Estimated by a model fitted to DFT

monoclinic Ga2Se3(010)/rhombohedral ZnSnO3(11-20) junction
functional: estimated r²SCAN+rVV10
work of interfacial separation: 0.85 J m⁻²

hexagonal WS2(0001)/cubic Rb2Se(111) junction
functional: estimated r²SCAN+rVV10
work of interfacial separation: 0.25 J m⁻²

rhombohedral BiFeO3(11-20)/tetragonal HgCdTe2(100) [zincblende (110)] junction
functional: estimated r²SCAN+rVV10
work of interfacial separation: 0.57 J m⁻²

Cu(111) deposited on AlN(10−10)
functional: estimated r²SCAN+rVV10
remark: this method failed its lab check
work of separation (WoS): 2.09 J m⁻²

Td-WTe2(001)/rhombohedral RbHoS2(0001) junction
functional: estimated r²SCAN+rVV10
remark: this method failed a lab check: work of separation
work of interfacial separation: 0.22 J m⁻²

orthorhombic Ni3B(001)/orthorhombic Rb2Se3(110) junction
functional: estimated r²SCAN+rVV10
remark: this method failed a lab check: work of separation
work of interfacial separation: 1.3 J m⁻²

Pm-3m TaIr3(100) on Pnma Ru4Si3(001)
functional: estimated r²SCAN+rVV10
work of interfacial separation: 5.05 J m⁻²

Cr(110) deposited on Ga-terminated Ti2GaC(0001)
functional: estimated r²SCAN+rVV10
remark: this method has passed no lab check, and failed one on pairs that react
work of separation (WoS): 3.83 J m⁻²

trigonal SrMg2Sb2(10-11)/hexagonal InN(10-10) junction
functional: estimated r²SCAN+rVV10
work of interfacial separation: 1.24 J m⁻²

P4/nmm ZrSiSe(001) on Cmce Ga(100)
functional: estimated r²SCAN+rVV10
work of interfacial separation: 0.48 J m⁻²

F-43m ZnS(110) on I41/amd TiO2(112)
functional: estimated r²SCAN+rVV10
work of interfacial separation: 0.69 J m⁻²

hexagonal WN(10-10)/cubic NaBr(110) junction
functional: estimated r²SCAN+rVV10
remark: this method failed a lab check: work of separation
work of interfacial separation: 0.29 J m⁻²

orthorhombic Ag3Sn(100)/rhombohedral ZnTiO3(0001) junction
functional: estimated r²SCAN+rVV10
remark: this method failed a lab check: work of separation
work of interfacial separation: 0.89 J m⁻²

monoclinic NdS2(100)/rhombohedral RbErO2(0001) junction
functional: estimated r²SCAN+rVV10
work of interfacial separation: 0.33 J m⁻²

Fm-3m ThO2(111) on C2/m Lu2Si2O7(110)
functional: estimated r²SCAN+rVV10
work of interfacial separation: 1.33 J m⁻²

TiSi2(010) [Cmcm]/cubic TbHg(100) junction
functional: estimated r²SCAN+rVV10
work of interfacial separation: 3.53 J m⁻²